A fitted model's guesses for materials that may not exist.

We ran ML-r2SCAN meta-GGA on Pd7AuAs2 (I4/mmm) and found that its free-carrier plasma frequency is 4.65 eV.
We ran ML-r2SCAN meta-GGA on Ca2Ir3ZnGa4 (P-4m2) and found that its free-carrier plasma frequency is 4.28 eV.
We ran ML-r2SCAN meta-GGA on ordered Hf2.5Zr2.5Sb3 (Pm) and found that its free-carrier plasma frequency is 2.56 eV.
We ran ML-r²SCAN+U on K3CaPu2O6 (C2/m) and found that its free-carrier plasma frequency is 0.30 eV.
We ran ML-r2SCAN meta-GGA on VCrAg3 (C2/c) and found that its free-carrier plasma frequency is 3.27 eV.
When V3Al3C (Fd-3m) is calculated with ML-r2SCAN meta-GGA, the free-carrier plasma frequency is 1.93 eV.
We ran ML-r2SCAN meta-GGA on Nb6WGa (Pm-3) and found that its free-carrier plasma frequency is 3.35 eV.
When Ca4AgZn2 (I4/mmm) is calculated with ML-r2SCAN meta-GGA, the free-carrier plasma frequency is 4.21 eV.
We ran ML-r2SCAN meta-GGA on ZrTaW (Imma) and found that its free-carrier plasma frequency is 4.35 eV.
We ran ML-r2SCAN meta-GGA on Ca6Ag5 (Immm) and found that its free-carrier plasma frequency is 4.11 eV.
When YPtGa6 (Cmc21) is calculated with ML-r2SCAN meta-GGA, the free-carrier plasma frequency is 4.23 eV.
When Hf12ZrC7 (R-3) is calculated with ML-r2SCAN meta-GGA, the free-carrier plasma frequency is 2.37 eV.
When AlZnNiAg3Au6 (Pm) is calculated with ML-r2SCAN meta-GGA, the free-carrier plasma frequency is 6.12 eV.
When LaW9O28 (P6mm) is calculated with ML-r²SCAN+U, the free-carrier plasma frequency is 1.65 eV.
When SrNiSeSi (P-6m2) is calculated with ML-r2SCAN meta-GGA, the free-carrier plasma frequency is 3.93 eV.
When TiCuSi (P4/nmm) is calculated with ML-r2SCAN meta-GGA, the free-carrier plasma frequency is 3.51 eV.
When ScCoSn (P-62m) is calculated with ML-r2SCAN meta-GGA, the free-carrier plasma frequency is 1.83 eV.
We ran ML-r2SCAN meta-GGA on Zr2Sc2InN4 (P21/m) and found that its free-carrier plasma frequency is 3.06 eV.
When CaRuAgB2 (I-4m2) is calculated with ML-r2SCAN meta-GGA, the free-carrier plasma frequency is 4.13 eV.
When Ba8ZnPb2 (C2/m) is calculated with ML-r2SCAN meta-GGA, the free-carrier plasma frequency is 1.18 eV.
We ran ML-r2SCAN meta-GGA on TiPd4Au3 (I4/mmm) and found that its free-carrier plasma frequency is 3.58 eV.
We ran ML-r2SCAN meta-GGA on CaRhVO6 (P2/m) and found that its free-carrier plasma frequency is 0.84 eV.
When TiIn2Ag5Pt2 (Cmcm) is calculated with ML-r2SCAN meta-GGA, the free-carrier plasma frequency is 3.49 eV.
When Dy2In4Pt2Rh3Au4 (P4/nmm) is calculated with ML-r2SCAN meta-GGA, the free-carrier plasma frequency is 3.95 eV.